# Output of a DFT surrogate for materials that may not exist

LaGaO3 (lanthanum gallium oxide) (Pnma), (001)-oriented surface, from the bulk band edges / ML-r2SCAN / valence band maximum below the vacuum level: 6.46 eV
SrGa2S4 (strontium gallium sulfide) (R-3), (3-2-12)-oriented surface, from the bulk band edges / ML-HSE06 / valence band maximum below the vacuum level: 6.85 eV